{"compound": "amorphous Al₁₈.₆Ti₁₁.₃Y₁₀.₅O₄₅.₈N₁₃.₇", "method": "ML-r²SCAN with HSE06's shift", "remark": "a learned potential made the glass; this method failed a lab check", "predicted optical band gap Eg from the Tauc plot [eV]": 3.8}
{"compound": "ordered K₂Cd₀.₅Zn₀.₅Ge", "space_group": "C2/m, #12", "method": "ML-r2SCAN meta-GGA", "bulk modulus B [GPa]": 17}
{"compound": "Ge1 O4 Rb2 Sr1", "space_group": "P2/m, #10", "method": "ML-r2SCAN meta-GGA", "hole mass [m_e]": 4}
{"compound": "Mg", "space_group": "Im-3m", "system": "dilute Zr solute", "method": "ML-r2SCAN meta-GGA", "ΔH_sol (elemental solute reference) [eV]": 0.7}
{"compound": "La4ScTe3", "space_group": "Cmmm", "method": "ML-HSE06 hybrid DFT", "predicted bandgap [eV]": 0.0}
{"compound": "Bi3 Cr3 F11 Ni1", "space_group": "P1̄, #2", "system": "(010)-oriented surface, from the bulk band edges", "method": "ML-HSE06 hybrid DFT", "ionization potential [eV]": 4.8}
{"compound": "C5 Ge7 Nb4 Ta8 Tm7", "space_group": "C2, #5", "method": "ML-r2SCAN meta-GGA", "formation energy from the elements [eV atom⁻¹]": -0.7}
{"compound": "In in Al at 450 K", "method": "ML-r2SCAN meta-GGA", "grain-boundary segregation free energy ΔG_seg [eV]": -0.5}
{"compound": "Al16 As32 Ga15 Y1", "space_group": "P1, #1", "method": "ML-r²SCANh", "static dielectric constant ε0": 11}
{"compound": "Cr₃Ga on a Ga₂AsSb (001) substrate", "method": "ML-r2SCAN meta-GGA", "interfacial energy γ [J/m²]": 1.6}
{"compound": "Cu₃Au (111) contact to single-layer GaSe", "method": "ML-r²SCAN+rVV10", "unrelaxed work of adhesion [J/m²]": 0.6}
{"compound": "Ca1 Mg1 Te6 Zn4", "space_group": "P1̄, #2", "method": "ML-HSE06 hybrid DFT", "remark": "without LO-TO splitting", "ω_max(Γ) [cm⁻¹]": 259}
{"compound": "ScPt6Sb", "space_group": "Fm-3m", "system": "Pt and Sb on each other's sites, charge: 0", "method": "ML-r2SCAN meta-GGA", "formation energy of a close antisite pair [eV]": 1.1}
{"compound": "Fe2 Nb6 Ni1 Ti3", "space_group": "P4/mmm, #123", "method": "ML-r2SCAN meta-GGA", "elastic shear modulus [GPa]": 47}
{"compound": "amorphous Ti₂₄.₈Sr₁₂.₈O₆₂.₄", "method": "ML-r2SCAN meta-GGA", "remark": "a learned potential made the glass", "static relative permittivity εr": 20}
{"compound": "LiCuMnO4", "space_group": "Imma", "method": "ML-r²SCAN+U+rVV10", "formation energy from the elements [eV atom⁻¹]": -1.6}